Machine-learning estimates, not calculations

PrHg (110) deposited on Cu15Si4 (110) by surrogate r²SCAN+rVV10 → ideal work of separation (W_sep) 2.4 J m-2
HoHg (100) deposited on Mo (100) by surrogate r²SCAN+rVV10 → ideal work of separation (W_sep) 3.7 J m-2
TiN (100) deposited on ErSb (100) by surrogate r²SCAN+rVV10 → ideal work of separation (W_sep) 1.2 J m-2
I4/mmm Pt2Si(100) on Pm-3m KMgF3(100) by surrogate r²SCAN+rVV10 (remark: this method failed a lab check: work of separation) → ideal work of separation (W_sep) 0.5 J m-2
HfC (100) deposited on Ta3Al2C (100) by surrogate r²SCAN+rVV10 → ideal work of separation (W_sep) 3.4 J m-2
ZnGeP2 (101) deposited on AlInN2 (100) [wurtzite (11-20)] by surrogate r²SCAN+rVV10 → ideal work of separation (W_sep) 1.3 J m-2
hexagonal ZnS (0001)A [4H polytype] deposited on trigonal Pr2O3 (0001) by surrogate r²SCAN+rVV10 → ideal work of separation (W_sep) 1 J m-2
ε-GaSe (0001) deposited on BaO (100) by surrogate r²SCAN+rVV10 → ideal work of separation (W_sep) 0.3 J m-2
Im-3m V(110) on C2/c SrGeO3(10-1) by surrogate r²SCAN+rVV10 (remark: this method failed a lab check: work of separation) → ideal work of separation (W_sep) 2.4 J m-2
HoRh (110) deposited on AlTaO4 (010) by surrogate r²SCAN+rVV10 (remark: this method failed a lab check: work of separation) → ideal work of separation (W_sep) 2 J m-2
Cr3C2 (101) deposited on Cu (100) by surrogate r²SCAN+rVV10 → ideal work of separation (W_sep) 3.4 J m-2
Mg (0001) deposited on ScF3 (110) by surrogate r²SCAN+rVV10 (remark: this method failed a lab check: work of separation) → ideal work of separation (W_sep) 0.5 J m-2
IrO2 (110) deposited on AlSb (110) by surrogate r²SCAN+rVV10 (remark: this method failed a lab check: work of separation) → ideal work of separation (W_sep) 2.2 J m-2
Pnma YScO3(100) on P4/nmm BiOF(001) by surrogate r²SCAN+rVV10 → ideal work of separation (W_sep) 1.1 J m-2
Ti3Ge (101) deposited on Ru (10-11) by surrogate r²SCAN+rVV10 → ideal work of separation (W_sep) 5.1 J m-2
Nb (110) deposited on CaMoO4 (001) by surrogate r²SCAN+rVV10 (remark: this method failed a lab check: work of separation) → ideal work of separation (W_sep) 2.4 J m-2
Ta2N (0001) deposited on MgAl2Se4 (0001) by surrogate r²SCAN+rVV10 (remark: this method failed a lab check: work of separation) → ideal work of separation (W_sep) 0.9 J m-2
PrH2 (111) deposited on TaSb2 (001) by surrogate r²SCAN+rVV10 → ideal work of separation (W_sep) 2.1 J m-2
Mn5Ge3 (10-10) deposited on MnBi (10-10) by surrogate r²SCAN+rVV10 → ideal work of separation (W_sep) 1.5 J m-2
ThP (100) deposited on IrO2 (100) by surrogate r²SCAN+rVV10 → ideal work of separation (W_sep) 3.3 J m-2
CaWO4 (112)–CuPd (110) interface by surrogate r²SCAN+rVV10 (remark: this method failed a lab check: a work of adhesion's change between two substrates) → separation work 0.8 J m-2
Fm-3m PmPo(100) on I4/mmm TiAl3(101) by surrogate r²SCAN+rVV10 → ideal work of separation (W_sep) 1.6 J m-2
Fd-3m LiGa(110) on Pm-3m TmIn3(110) by surrogate r²SCAN+rVV10 → ideal work of separation (W_sep) 1.7 J m-2
TiSb2 (112) deposited on Ti3Al (10-10) by surrogate r²SCAN+rVV10 → ideal work of separation (W_sep) 3.2 J m-2